{"compound": "glassy germanium aluminum tantalum oxide (Al/(Ge+Al+Ta) = 0.21, Ta/(Ge+Al+Ta) = 0.17)", "method": "ML-r2SCAN", "remark": "a learned potential made the glass", "predicted electronic band gap taking tail states into account [eV]": 3.74}
{"compound": "Cr₃Si on top of AlGaAs₂ (110)", "method": "ML-r2SCAN", "specific interface energy γi [J m-2]": 2.14}
{"compound": "Fe₂TiO₄", "space_group": "R-3, No. 148", "system": "temp. 300 K", "method": "ML-r²SCAN+U", "κL (isotopically pure) [W/m-K]": 7.2}
{"compound": "SSi₂As₃", "space_group": "C2/m, No. 12", "system": "point defect La_As", "method": "ML-HSE06", "remark": "further charges may be stable", "acceptor ionization energy (1−/0) [eV]": 1.08}
{"compound": "glassy Pb–Ga–P–S (32 at.% Pb, 17 at.% Ga, 25 at.% P and 26 at.% S)", "method": "ML-r²SCAN+rVV10", "remark": "a learned potential made the glass", "formation energy E_f [eV atom⁻¹]": -0.32}
{"compound": "CaMgSn", "space_group": "P2₁/m, No. 11", "system": "temp. 300 K", "method": "ML-r2SCAN", "κL (isotopically pure) [W/m-K]": 3.7}
{"compound": "RbNa₇Cu₂O₆", "space_group": "C2/m, No. 12", "method": "ML-r²SCAN+U", "modulus of rigidity [GPa]": 25.5}
{"compound": "Sn₃Ru/HfSiO₄ interface", "method": "ML-r2SCAN", "remark": "a learned potential made the glass", "unrelaxed work of separation [J m-2]": 0.20}
{"compound": "I-42d ZnCN2(110) on P63mc ZnO(0001)A", "method": "ML-r²SCAN+rVV10 with HSE06 band edges", "VBO (ZnCN₂ − ZnO) [eV]": 0.40}
{"compound": "BP (110) with an AgMg (110) overlayer", "method": "ML-r²SCAN+rVV10", "remark": "this method failed a lab check", "interfacial work of separation [J m-2]": 1.70}
{"compound": "Sc₂PdGe(331)", "space_group": "Fm-3m, No. 225", "method": "ML-r2SCAN", "surface formation energy [J m-2]": 1.17}
{"compound": "PF5", "space_group": "C2/c", "system": "(110) surface, from the bulk band edges", "method": "ML-r²SCAN+rVV10", "ionization potential [eV]": 10.47}
{"compound": "Rb2PtCl6", "space_group": "Fm-3m", "method": "ML-r²SCAN and r²SCAN+rVV10", "static εr": 5.14}
{"compound": "amorphous La48Bi28Fe24 oxide", "method": "ML-r2SCAN", "remark": "a learned potential made the glass", "static dielectric constant": 21.9}
{"compound": "LuInBiS4", "space_group": "P1", "system": "temperature: 300", "method": "ML-r²SCAN+rVV10", "isotope-pure κph at room temperature, averaged over directions (BTE, r2SCAN) [W/m-K]": 1.02}
{"compound": "rutile-structured SiO₂ (110) with a CoAl (110) overlayer", "method": "ML-r²SCAN+rVV10 with HSE06 band edges", "barrier height ΦBn [eV]": 3.62}